Compound; Functional; Remark; Result
melt-quenched amorphous Sb36Si19Te45; ML-r2SCAN with HSE06's shift; "a learned potential made the glass; this method failed a lab check"; predicted Tauc band gap 0.67 eV
OsRu/HfO2 stack; ML-r²SCAN; "a learned potential made the glass; this method failed a lab check"; effective work function 4.41 eV